About these data: all values are estimated by a machine-learned model of the named method and are neither calculated nor measured. Some random noise has been added.

Using surrogate HSE06, we find that the trap binding energy (last interstitial only, all species neutral, positive if trapped) for Mo at an interstitial site attached to the In2V cluster in germanium is 1.84 eV.
Estimated pairing energy (isolated neutral defects minus neutral pair, positive if bound) for the S-on-O substitution with an empty Ge lattice site as its nearest neighbour in rutile GeO2 (surrogate HSE06): 7.1 eV.
As for substitutional Se at the interface of Mo3P on Si(111) (remark: an idealized interface), the segregation energy (minimum dopant energy over interface sites minus its energy within the semiconductor) with surrogate r2SCAN comes out at about -2.3 eV.
The value we adopt for the surrogate r2SCAN interfacial work of separation of FeB-type TiB(210) covered first with Cl at a coverage of 1/3 ML and then with Ti(0001) (remark: not checked against measurements) is about 1.89 J/m².
For an extra Co atom between lattice sites and one Mn atom in an interstitial position on neighbouring sites in CdTe (F-43m), the association energy (energy released on pairing, with all species neutral) expected from surrogate HSE06 is about 2.2 eV.
The entry for Bi occupying one Ge site placed at the Ru2Si-on-Ge(110) interface (remark: an idealized interface) records the surrogate r2SCAN energy of segregation (dopant at the optimal interface site minus dopant in the semiconductor) as about -1.33 eV.
Method: surrogate HSE06; property: pair binding strength (energy by which the neutral pair lies below its separate neutral constituents); structure: the Mo interstitial and S at an interstitial site on neighbouring sites in silicon; value: 0.9 eV.
The surrogate HSE06 prediction for the neutral complex binding energy of a pair of adjacent defects in GaAs comprising Si at a site normally held by As and Sb substituting for Ga is about 2.1 eV.
